Values estimated by a neural network for real and hypothetical materials (not first-principles results):

Calculations on the Zr_K + K_Zr antisite pair in K₂ZrO₄ in #60 (charge: 0) with ML-DFT (r2SCAN) yield a total energy change on exchanging the positions of two nearby atoms of 2.9 eV.

Calculations on Ge–As–Se glass (30 at.% Ge, 30 at.% As and 40 at.% Se) with ML-DFT (r2SCAN) (remark: a learned potential made the glass) yield a static relative permittivity of 14.